Approximate values from a learned model for known or invented materials (not simulated directly).

Compound	Symmetry	System	Theory	Remark	Result
Tb₄Mg₇Nb₆Zn	P2₁/c	-	ML-DFT (r2SCAN)	-	bulk modulus 63 GPa
Na₂Te	Fm-3m	Te interstitial (Teᵢ), at the defect's most favorable μ limit	ML-r2SCAN with HSE06 band edges	further charges may be stable	formation energy with Fermi level in mid gap 1.36 eV
(010)-oriented Ba₂YInO₅ surface	Cmc2₁	-	ML-DFT (r2SCAN)	-	ionization potential 5.05 eV
AgCl(100)/As₂Se₃(010) heterojunction	-	-	ML-r2SCAN+rVV10 with HSE06 band edges	-	valence offset (film less substrate) -0.06 eV
LaGe/3C-SiC(001) stack	-	-	ML-r2SCAN with HSE06 band edges	this method failed a lab check	electron barrier 0.47 eV
Sr₂In₂O₅(100)/Si(100) junction, coincidence cell 2	-	-	ML-r2SCAN+rVV10	this method failed a lab check	work of separation 3.16 J/m²
Ta₄ZnNiO₁₂	P3	substitutional Ti impurity at the Ta site (TiTa), at the defect's most favorable μ limit	ML-r2SCAN with HSE06 band edges	further charges may be stable	formation energy with Fermi level in mid gap 0.27 eV
Sc4Te3Se3	P21	-	ML-hybrid DFT (HSE06)	-	estimated band gap 1.04 eV